Surrogate-model predictions

1. Hf0.5Zr0.5O2 in hafnia's polar orthorhombic form, with Hf and Zr in alternate (001) planes, interstitial Be next to interstitial Mn: surrogate HSE06 (remark: shallow levels aren't counted) ε(+2/+1) − E_V 3.82 eV
2. polar orthorhombic HfO2, single K interstitial with C at a site normally held by O as its nearest neighbour: ML-HSE06 (remark: shallow levels aren't counted) transition level above valence band (+7/+5) 2.13 eV